trigonal SrMg2Sb2(10-11) grown on cubic Li3Sb(100) by ML-r²SCAN+rVV10 (remark: this method failed a lab check) -> work of separation 0.95 J/m²
monolayer InSe on Zn(0001) by ML-r²SCAN+rVV10 with HSE06 band edges (remark: this method failed a lab check) -> electron barrier 0.21 eV
cubic Ga8SbAs7 [F-43m, no. 216], antisite antimony on the gallium sublattice by ML-HSE06 (remark: further charges may be stable) -> transition level above valence band (+1/0) 0.78 eV
tetragonal TiH2(112) grown on orthorhombic Sb2Se3(100) by ML-r²SCAN+rVV10 (remark: this method failed a lab check) -> work of separation 1.24 J/m²
orthorhombic chrome carbide [Pnma, no. 62], neutral chromium vacancy, μ_Cr at the Cr-rich limit by ML-r2SCAN -> formation energy 1.84 eV
trirutile-type nickel antimonate by ML-r²SCAN+U and HSE06 -> electronic permittivity 4.07
a-SiO2/(Mo,Hg)O_x/a-HfO2 (Mo:Hg = 75:25 in the interlayer) by ML-r2SCAN (remark: a learned potential made the glass; this method failed a lab check; the HfO2 is largely crystalline) -> threshold shift -0.533 V
monoclinic BaBi2B4O10 [P21/c, no. 14], substitutional fluorine impurity at the oxygen site, in the growth limit that most favours this defect by ML-r²SCAN with HSE06 band edges (remark: further charges may be stable) -> formation energy with Fermi level in mid gap 0.45 eV
monoclinic Rb4ZrTiTe6 [P21/c, no. 14] by ML-HSE06 with spin-orbit coupling where it matters, averaged at 300 K, over all directions -> mean hole mass in HSE06 0.77 mₑ
Ru(0001) on LaB6(111) (calcium hexaboride structure) by ML-r²SCAN+rVV10 (remark: this method failed a lab check) -> work of separation 3.14 J/m²
cubic Ag(110)/trigonal La2O2S(0001) by ML-r²SCAN+rVV10 with HSE06 band edges (remark: this method failed a lab check) -> electron barrier 1.58 eV
Ir impurity in Al at T = 750 K by ML-r2SCAN -> free energy of segregation to grain boundaries -0.62 eV
amorphous Si0.9Ca0.1O0.97N0.62 by ML-r2SCAN (remark: a learned potential made the glass) -> static dielectric constant 6.64
Sr2Cu2AlF12 [P-1] by ML-r2SCAN -> electron effective mass 15.7 electron masses
tetragonal Ti6Sn7O26 [P-421m, no. 113], at 300 kelvin by ML-r2SCAN -> isotopically pure lattice thermal conductivity 5.8 W/(m K)
rhombohedral Pb5Cd3S8 [R-3m, no. 166], at 300 kelvin by ML-r²SCAN+rVV10 -> isotopically pure lattice thermal conductivity 1.18 W/(m K)